Estimates, from a fitted model

Columns: ML-estimated mean atomic volume [Å³]; ML-estimated Debye temperature [K]; ML-estimated Young's modulus [GPa]; ML-estimated bulk modulus [GPa]
K3Ru2Cl9: 25.5 179 21.2 18.1
FeH5Sr6NCl: 20.9 268 55 36.8
Cu3S2: 15.57 289 72 89
Mn4Si13Se4O12: 18.07 364 74 55
Sr2Mg2P2H12S15: 17.69 276 29.9 23.8
Na0.96In0.32Sn1.68O4: 12.40 441 145 131
Yb2Y5In9: 26.1 210 77 64
Ca3Gd4TaAs3O7: 17.72 310 120 93